According to ML-DFT-r2SCAN, the (101) surface of MgAl2SiAs4 (I-42m) has an ionisation energy of 5.15 eV.
At the ML-HSE06 + spin-orbit coupling level, a GaAs/In₀.₁₂₅Ga₀.₈₇₅As₀.₅₆₂₅P₀.₄₃₇₅ heterostructure, coherently strained to (110)-oriented Ge (remark: this method failed a lab check) shows a conduction band offset ΔEc (positive if lower in the first layer) of 0.06 eV.
At the ML-r2SCAN+rVV10 level, Ni(001) on KMgF3(110) (cubic perovskite structure) (remark: this method failed a lab check) shows an ideal work of separation (W_sep) of 0.73 J/m^2.
According to ML-r2SCAN+rVV10, MgPdSe2 (P42/mmc) has a shear modulus of 14.3 GPa.
At the ML-r2SCAN+rVV10 with HSE06 band edges level, Mg on Cu's site in BiCuO2 (P21/m) (remark: further charges may be stable) shows an ε(+/0) − Ev of 1.80 eV.
According to ML-r2SCAN+rVV10, Re₃Se₄Br in bilayer form (remark: this method failed a lab check) has an interfacial work of separation of 0.334 J/m^2.
At the ML-DFT-r2SCAN level, LaAl₄GaFeNi (P4/mmm, #123) shows a shear modulus of 67 GPa.
According to ML-r2SCAN+rVV10 with HSE06 band edges, monolayer HfSe2 on TiTe2 (remark: this method failed a lab check) has an electron barrier height of 0.31 eV.
According to ML-r2SCAN with HSE06 band edges, Pt7Cu on Si(001), with segregated Zn (remark: this method failed a lab check) has an electron barrier height of 0.67 eV.
According to ML-r2SCAN with HSE06's shift, amorphous Al57Si21La13Hf9 oxide (remark: a learned potential made the glass; this method failed a lab check) has a predicted Tauc bandgap Eg of 6.32 eV.
According to ML-DFT-r2SCAN, Ti₃TaNi₁₂ (Im3̄m, #229) has a predicted electronic band gap of 0.00 eV.
At the ML-HSE06 + spin-orbit coupling level, an In₀.₈₁₂₅Ga₀.₁₈₇₅As₀.₆₈₇₅P₀.₃₁₂₅/In₀.₃₇₅Al₀.₆₂₅As₀.₈₇₅Sb₀.₁₂₅ heterostructure, coherently strained to (001)-oriented InP (remark: this method failed a lab check) shows a conduction band offset ΔEc (positive if lower in the first layer) of 0.65 eV.